{"formula": "SnBaSb₂S₆", "sg": "P1̄", "case": "temperature: 300", "xc": "ML-r2SCAN meta-GGA", "directionally averaged lattice thermal conductivity κl at 300 K for a monoisotopic composition (Peierls–Boltzmann equation, r2SCAN) [W/m-K]": 0.83}
{"formula": "InZn₂AsSe₂", "sg": "Imm2", "case": "temperature: 300", "xc": "ML-r²SCAN+rVV10", "directionally averaged lattice thermal conductivity κl at 300 K for a monoisotopic composition (Peierls–Boltzmann equation, r2SCAN) [W/m-K]": 11.2}
{"formula": "Fe₂V₂Mn₆Ca₃O₁₉", "sg": "C2/c", "case": "T = 300 K", "xc": "ML-r²SCAN+U", "lattice thermal conductivity without isotope scattering [W/m-K]": 2.78}
{"formula": "SnZnScBaSe₄", "sg": "I4̄", "case": "temperature: 300", "xc": "ML-r2SCAN meta-GGA", "directionally averaged lattice thermal conductivity κl at 300 K for a monoisotopic composition (Peierls–Boltzmann equation, r2SCAN) [W/m-K]": 0.58}
{"formula": "RbFe3(SeO3)2F6", "sg": "Cmcm", "case": "at 300 K", "xc": "ML-r²SCAN+U", "lattice thermal conductivity without isotope scattering [W/m-K]": 1.97}
{"formula": "YBa₂O₃F", "sg": "I4mm", "case": "T = 300 K", "xc": "ML-r2SCAN meta-GGA", "lattice thermal conductivity without isotope scattering [W/m-K]": 2.14}
{"formula": "Zn₂TeS", "sg": "P4̄m2", "xc": "ML-r2SCAN meta-GGA", "directionally averaged lattice thermal conductivity κl at 300 K for a monoisotopic composition (Peierls–Boltzmann equation, r2SCAN) [W/m-K]": 13.1}
{"formula": "Ba₂RbGeS₄Cl", "sg": "I4/mcm", "case": "T = 300 K", "xc": "ML-r²SCAN+rVV10", "lattice thermal conductivity without isotope scattering [W/m-K]": 1.15}
{"formula": "Ba3As4O", "sg": "P21/c", "case": "at 300 K", "xc": "ML-r2SCAN meta-GGA", "lattice thermal conductivity without isotope scattering [W/m-K]": 0.82}
{"formula": "AlSeTe", "sg": "P-1", "xc": "ML-r2SCAN meta-GGA", "directionally averaged lattice thermal conductivity κl at 300 K for a monoisotopic composition (Peierls–Boltzmann equation, r2SCAN) [W/m-K]": 3.04}
{"formula": "TiAl₂Mg₂BaSi₂O₁₂", "sg": "C2", "case": "T = 300 K", "xc": "ML-r2SCAN meta-GGA", "lattice thermal conductivity without isotope scattering [W/m-K]": 4.1}
{"formula": "TiNa₂OS₂", "sg": "P2₁/c", "case": "T = 300 K", "xc": "ML-r2SCAN meta-GGA", "lattice thermal conductivity without isotope scattering [W/m-K]": 1.95}
{"formula": "CoNi₂CdF₈", "sg": "Cmmm", "case": "T = 300 K", "xc": "ML-r²SCAN+U", "lattice thermal conductivity without isotope scattering [W/m-K]": 7.3}
{"formula": "In₂MnNaTe₃", "sg": "C2/m", "case": "temperature: 300", "xc": "ML-r²SCAN+rVV10", "directionally averaged lattice thermal conductivity κl at 300 K for a monoisotopic composition (Peierls–Boltzmann equation, r2SCAN) [W/m-K]": 0.54}
{"formula": "ScBa₂F₇", "sg": "P2₁/c", "case": "T = 300 K", "xc": "ML-r2SCAN meta-GGA", "lattice thermal conductivity without isotope scattering [W/m-K]": 1.21}
{"formula": "AlBH₄", "sg": "F4̄3m", "case": "T = 300 K", "xc": "ML-r2SCAN meta-GGA", "lattice thermal conductivity without isotope scattering [W/m-K]": 5.3}
{"formula": "Al₂Cu₇O₁₀", "sg": "P31m", "case": "T = 300 K", "xc": "ML-r²SCAN+U", "lattice thermal conductivity without isotope scattering [W/m-K]": 9.1}
{"formula": "Ru₃ZrNa₂Rb₂O₁₀", "sg": "P1̄", "case": "temperature: 300", "xc": "ML-r2SCAN meta-GGA", "directionally averaged lattice thermal conductivity κl at 300 K for a monoisotopic composition (Peierls–Boltzmann equation, r2SCAN) [W/m-K]": 2.78}
{"formula": "ZnTiY₂Ca₃RaO₁₀", "sg": "Cm", "case": "T = 300 K", "xc": "ML-r2SCAN meta-GGA", "lattice thermal conductivity without isotope scattering [W/m-K]": 2.28}
{"formula": "Al₄MgSiP₆", "sg": "C222", "case": "temperature: 300", "xc": "ML-r2SCAN meta-GGA", "directionally averaged lattice thermal conductivity κl at 300 K for a monoisotopic composition (Peierls–Boltzmann equation, r2SCAN) [W/m-K]": 48}
{"formula": "Cd₂Si₇Ag₃As₈P₂", "sg": "C2/c", "case": "T = 300 K", "xc": "ML-r2SCAN meta-GGA", "lattice thermal conductivity without isotope scattering [W/m-K]": 0.79}
{"formula": "Be2AsN3", "sg": "Cmc21", "case": "at 300 K", "xc": "ML-r2SCAN meta-GGA", "lattice thermal conductivity without isotope scattering [W/m-K]": 80}
{"formula": "LiGeBO₄", "sg": "I4̄", "case": "temperature: 300", "xc": "ML-r2SCAN meta-GGA", "directionally averaged lattice thermal conductivity κl at 300 K for a monoisotopic composition (Peierls–Boltzmann equation, r2SCAN) [W/m-K]": 23.9}
{"formula": "LaCuZrS4", "sg": "Imma", "case": "at 300 K", "xc": "ML-r2SCAN meta-GGA", "lattice thermal conductivity without isotope scattering [W/m-K]": 2.00}